Note: every value here is a machine-learned estimate of the named method's result; none was calculated or measured. Some random noise has been added.

The entry for a Mn–Br defect pair (Mnᵢ–Br_O) in alpha-Al₂O₃ records the ML-predicted HSE06 binding energy (positive if they attract) (between neutral defects) as about -0.8 eV.
The ML-predicted HSE06 number for the binding energy (positive if they attract) (between neutral defects) of the hafnium–zinc complex ($\mathrm{Hf_{i}}$–$\mathrm{Zn_{i}}$) in rhombohedral LAO is about 0.9 eV.
For the (V_Te + V_Te) complex in zinc-blende ZnTe, we find the ML-predicted HSE06 binding energy of the complex for neutral defects (> 0 is attractive) to be 1.1 eV.
For a system consisting of a Si–Co defect pair (SiF–CoCa) in cubic CaF2 (Fm-3m), the ML-predicted HSE06 E_bind (energy released on pairing) for neutral pair from neutral constituents is about 8.0 eV.
For the binding energy of the complex for neutral defects (energy released on pairing) for the Br-Y pair (BrO–YSn) in α-tin(II) oxide, the ML-predicted HSE06 value is 0.75 eV.
In the case of an interstitial Ni atom next to an interstitial Cr atom in C-type Sc2O3, the binding energy for neutral pair from neutral constituents (> 0 is attractive) from ML-predicted HSE06 is 0.98 eV.
Estimated E_bind for neutral pair from neutral constituents (positive = bound) for N-site Te next to a Li interstitial defect in β-N4Si3 (ML-predicted HSE06): about 0.3 eV.
Applied to Ti_i–B_i in CuAu-I ordered In0.5Ga0.5As (P-4m2, modeled as an ordered alloy), ML-predicted HSE06 gives the association energy (energy released on pairing) for neutral pair from neutral constituents as 1.7 eV.
The entry for a defect pair of interstitial Ta and interstitial F (Ta_i–F_i) in gallium arsenide (GaAs) records the ML-predicted HSE06 binding energy (positive if they attract) (between neutral defects) as about 1.3 eV.
As for a vacancy of O next to Zr on Mg's site in MgO (Fm-3m), the E$_{bind}$ for neutral pair from neutral constituents (isolated defects minus complex) with ML-predicted HSE06 comes out at 1.6 eV.
The ML-predicted HSE06 number for the binding energy (positive if they attract) (between neutral defects) of the O_P-O_i associate in GaP is 1.7 eV.
Entry for As incorporated on the F sublattice next to Cu incorporated on the Ca sublattice in cubic CaF2: ML-predicted HSE06 E_b (neutral defects, positive if bound) = 3.68 eV.
In the case of the complex formed by a P atom occupying an Al lattice site and a Si atom occupying a N lattice site in AlN, the binding energy of the complex (neutral defects, positive if bound) from ML-predicted HSE06 is about 5.3 eV.
The ML-predicted HSE06 data give the pair binding energy for neutral defects (positive if bound) for Cl$_\text{As}$–Mo$_\text{Al}$ in AlAs (aluminum arsenide) as about 0.6 eV.
What does ML-predicted HSE06 give for the pairing energy (positive = bound) for neutral defects of F replacing Se next to Si replacing Se (F(Se)–Si(Se)) in 2H-tungsten diselenide? 0.91 eV.
Going by ML-predicted HSE06, the binding energy (neutral pair from neutral constituents, energy cost of separating the pair) for Sn replacing Ga next to Te replacing P in 3C-gallium phosphide should be about 0.2 eV.
For a pair made of substitutional calcium and substitutional copper (Ca_{C}–Cu_{C}) in C (carbon) (Fd-3m, cubic), the ML-predicted HSE06 binding energy Eb (neutral defects, positive = bound) is 2.83 eV.
